Estimated by a model fitted to DFT

Compound, Symmetry, Case, Functional, Migration barrier [eV]
rutile germanium dioxide, -, "Pd interstitial migration, singly positive", surrogate r²SCAN, 0.44
bixbyite scandium oxide, -, "Cu interstitial migration, doubly positive", surrogate r²SCAN, 1.3
GaSb, F-43m, "Bi migration by the interstitial mechanism, zinc-blende, charge +1", surrogate HSE06, 1.06
monoclinic hafnium oxide, -, "Br interstitial migration, triply positive", ML-r²SCAN, 2.4
wurtzite beryllium oxide, -, "vacancy-mediated S diffusion on the O sublattice, doubly negative", estimated HSE06, 5.72
In2O3, Ia-3, "Ge migration by the interstitial mechanism, bixbyite, charge 0", ML-predicted r²SCAN, 1.09
rhombohedral lanthanum aluminate, -, "Mn interstitial migration, triply positive", surrogate r²SCAN, 1.51
bulk 2H-tungsten disulfide, -, "Sb interstitial migration, net charge 0", ML-r²SCAN, 0.97